Surrogate-model predictions

Within ML-r2SCAN+rVV10, cubic CdSe(110)/RbGeI3(110) is found to have a separation work of 0.3 J/m^2.